Output of a DFT surrogate for real and hypothetical materials (not calculations).

According to ML-r2SCAN with HSE06 band edges, Sc5Si3 on a c-BN (110) substrate (remark: this method failed a lab check) has an n-SBH of 2.92 eV. At the ML-r2SCAN with HSE06 band edges level, BaSi6 on Si(111), with segregated Ir (remark: this method failed a lab check) shows an n-SBH of 0.56 eV.